# Output of a DFT surrogate for possibly hypothetical materials (not simulated directly)

RhPb/AlGaAs2 (110) metal-semiconductor junction; ML-DFT (r2SCAN); interface energy: 0.53 J/m²
Sc5Sn3 on O-terminated diamond(001); ML-DFT (r2SCAN); interface energy: -5.63 J/m²
NiSi on Ge(110); ML-DFT (r2SCAN); interface energy: 1.16 J/m²
Hf5Sn3/Si (001) metal-semiconductor junction; ML-DFT (r2SCAN); interface energy: 0.34 J/m²
Lu5Si3/InGaP2 (110) metal-semiconductor junction; ML-DFT (r2SCAN); interface energy: -0.75 J/m²
Be4B/AlGaSb2 (001) metal-semiconductor junction; ML-DFT (r2SCAN); interface energy: 1.28 J/m²
Ti2AlC/AlGaAs2 (110) metal-semiconductor junction; ML-DFT (r2SCAN); interface energy: 0.25 J/m²
TiGe2 on 4H-SiC(0001); ML-DFT (r2SCAN); interface energy: 1.65 J/m²